Values estimated by a neural network for materials that may not exist (not simulated directly).

Calculations on Li12Hf4ZrTiN12 in P-31m with ML-DFT (r2SCAN) yield a m$_h$ of 0.66 mₑ.
Calculations on RbBrCl2 in C2/m with ML-r2SCAN+rVV10 yield a m$_h$ of 2.32 mₑ.
With ML-DFT (r2SCAN), we obtain for PtAuAsO$_6$ in P$\bar{3}$1c a m$_h$ of 1.70 mₑ.
With ML-r2SCAN+rVV10, we obtain for LaZnInSe$_3$ in Pnma a m$_h$ of 0.76 mₑ.
With ML-DFT (r2SCAN), we obtain for BaCr$_2$SiO$_5$ in Immm a m$_h$ of 5.5 mₑ.
With ML-DFT (r2SCAN), we obtain for ordered Hf$_{0.5}$Zr$_{0.5}$PdSn in Pm a m$_h$ of 0.73 mₑ.
With ML-DFT (r2SCAN), we obtain for LaAg(GeO$_3$)$_2$ in C2/c a m$_h$ of 7.5 mₑ.
With ML-r2SCAN+rVV10, we obtain for C28H22Cl4N2Pt in P-1 a m$_h$ of 11.5 mₑ.
With ML-r2SCAN+rVV10, we obtain for Hg$_2$GeSeS$_6$ in C2 a m$_h$ of 1.18 mₑ.
Calculations on MnCdAg$_2$F$_{12}$ in P1 with ML-DFT (r2SCAN) yield a m$_h$ of 5.6 mₑ.
Calculations on ordered Mg$_{0.5}$Hg$_{0.5}$Te$_{0.5}$Se$_{0.5}$ in R3m with ML-r2SCAN+rVV10 yield a m$_h$ of 0.46 mₑ.
With ML-r2SCAN+rVV10, we obtain for Ge16H20CoO10 in P-1 a m$_h$ of 5.0 mₑ.
Calculations on Ra2UPuO6 in Fm-3m with ML-r2SCAN+U yield a m$_h$ of 4.8 mₑ.
With ML-r2SCAN+rVV10, we obtain for La$_6$In$_2$SiBr$_2$Cl$_{12}$ in P$\bar{3}$1m a m$_h$ of 3.8 mₑ.
Calculations on NbTl$_2$CrReRuO$_{12}$ in P1 with ML-DFT (r2SCAN) yield a m$_h$ of 4.1 mₑ.
With ML-DFT (r2SCAN), we obtain for RaCa2MoN4 in Pmn21 a m$_h$ of 3.09 mₑ.
With an ML model of a calculation of effective masses (r2SCAN on HSE06's structure, without spin-orbit coupling), we obtain for BaCa$_2$Nb$_2$O$_8$ in R$\bar{3}$m an average hole effective mass of 3.09 mₑ.
With ML-r2SCAN+rVV10, we obtain for ordered Li$_2$In$_{0.4}$Ga$_{0.6}$BTe$_4$ in P2$_1$ a m$_h$ of 1.18 mₑ.
With ML-DFT (r2SCAN), we obtain for CsK2BiO5 in Immm a m$_h$ of 7.1 mₑ.
Calculations on Cu7As2PIr2S8 in P21 with ML-HSE06 with spin-orbit coupling where it matters, averaged at 300 K, over all directions yield a HSE06 mean hole effective mass m$_h$* of 1.07 mₑ.
Calculations on K$_2$RbRhF$_6$ in Fm$\bar{3}$m with ML-DFT (r2SCAN) yield a m$_h$ of 23.0 mₑ.
With ML-r2SCAN+rVV10, we obtain for B$_{16}$H$_{11}$BrOS in Cc a m$_h$ of 10.6 mₑ.
With ML-r2SCAN+rVV10, we obtain for Ca5Cd2Sb4O2 in C2/m a m$_h$ of 0.33 mₑ.
With ML-DFT (r2SCAN), we obtain for Ge3Ru2H12 in P-3m1 a m$_h$ of 2.20 mₑ.
With ML-DFT (r2SCAN), we obtain for RhS2O6F2 in R3m a m$_h$ of 6.7 mₑ.
Calculations on monoclinic L-histidine (C$_6$H$_9$N$_3$O$_2$) with ML-r2SCAN+rVV10 yield a m$_h$ of 7.8 mₑ.
With ML-DFT (r2SCAN), we obtain for La$_6$FeGe$_2$Se$_{14}$ in P3 a m$_h$ of 8.5 mₑ.
With ML-r2SCAN+rVV10, we obtain for C$_6$H$_{16}$Cu$_2$N$_2$O$_{12}$ in P$\bar{1}$ a m$_h$ of 17.3 mₑ.
Calculations on CsKrF$_3$ in Cmmm with ML-DFT (r2SCAN) yield a m$_h$ of 3.8 mₑ.
With ML-r2SCAN+rVV10, we obtain for K4FeTe3 in P213 a m$_h$ of 17.3 mₑ.
With ML-DFT (r2SCAN), we obtain for LiAlTiO$_4$ in Imma a m$_h$ of 1.93 mₑ.
Calculations on SnH8PbI6N2 in Cmcm with ML-r2SCAN+rVV10 yield a m$_h$ of 0.55 mₑ.